Approximate values from a learned model (not first-principles results):

With ML-r²SCAN+rVV10, we obtain for NiAl(110) on a MnP-structured PtSi(111) substrate (remark: this method failed a lab check) an ideal work of separation of 2.68 J/m2.
Calculations on Ir(111) on a N-terminated ε-Fe2N-structured Ta2N(−12−11) substrate with ML-r²SCAN+rVV10 (remark: this method failed a lab check) yield an ideal work of separation of 4.28 J/m2.